Rough figures, taken from calculations and perturbed at random

Q: What does approximate HSE06 give for an Al atom occupying a Hf site paired with La on the Zr site in HfZrO4 (space group Pc) (an ordered alloy) (remark: the host may rearrange around Al_Hf–La_Zr(+1); a lower state of Al_Hf–La_Zr(+1) may be missing; Al_Hf–La_Zr(0) can rearrange into a lower defect; the host may rearrange around Al_Hf–La_Zr(0); Al_Hf–La_Zr can rearrange into a lower defect)?
A: The transition level above valence band (+1/0) is 0.48 eV.

Q: What does approximate HSE06 give for a complex of the N_O substitutional defect and Zr substituting for Al at nearest-neighbour separation in α-Al2O3?
A: The (0/-1) level measured from the valence band maximum is 7.09 eV.

Task: estimate the approximate HSE06 result for F on C's site next to Mg on Si's site in 4H-SiC.
Answer: (+1/-1) level measured from the valence band maximum 1.94 eV

Q: What does approximate HSE06 give for B occupying one Si site as a nearest neighbour of a vacancy on the N sublattice in β-Si3N4 (space group P63/m) (remark: B_Si–v_N(-2) has rearranged away from the named sites; B_Si–v_N(-4) can rearrange into a lower defect; the host may rearrange around B_Si–v_N(-4); B_Si–v_N(-4) may not be converged)?
A: The ε(-2/-4) above the valence band maximum is 5.28 eV.

Q: What does approximate HSE06 give for C on the B sublattice with Mg on the B sublattice as its nearest neighbour in BN (space group F-43m)?
A: The thermodynamic charge transition level (+1/0) from the valence band is -0.14 eV.

Task: estimate the approximate HSE06 result for the Mg_Hf-Si_Hf pair in monoclinic HfO2 (space group P21/c) (remark: the host may rearrange around Mg_Hf–Si_Hf(+1); a lower state of Mg_Hf–Si_Hf(+1) may be missing; the host may rearrange around Mg_Hf–Si_Hf(0)).
Answer: E(+1/0) − E_VBM 0.82 eV

Q: What does approximate HSE06 give for a N_C substitution in C (space group Fd-3m)?
A: The 0/-1 level, VBM-referenced is 4.56 eV.

Q: What does approximate HSE06 give for the 1NN complex of one C atom in place of a host N atom with a vacancy left by a missing Ga atom in wurtzite GaN (remark: C_N–v_Ga(+2) can rearrange into a lower defect; C_N–v_Ga(0) can rearrange into a lower defect; C_N–v_Ga can rearrange into a lower defect)?
A: The position of the +2/0 level above the VBM is 0.69 eV.